{"compound": "F-43m InP(110) on F-43m BP(110)", "method": "ML-r2SCAN+rVV10 with HSE06 band edges", "valence offset (film less substrate) [eV]": -0.46}
{"compound": "Sc6Ni5Ir(130)", "space_group": "Cmmm", "method": "ML-r2SCAN meta-GGA", "surface energy [J/m2]": 1.64}
{"compound": "ScInSn", "space_group": "Cmcm", "method": "ML-r2SCAN meta-GGA", "energy of formation [eV/atom]": -0.45}
{"compound": "ordered BeSe0.25S0.75", "space_group": "P-43m", "system": "Sb on the S site (Sb_S)", "method": "an ML model of the study of a defect (r2SCAN+rVV10, against HSE06's band edges, with one trapped carrier's self-interaction removed)", "remark": "further charges may be stable", "defect's formation energy in mid-gap, under the growth that favours it [eV]": 2.30}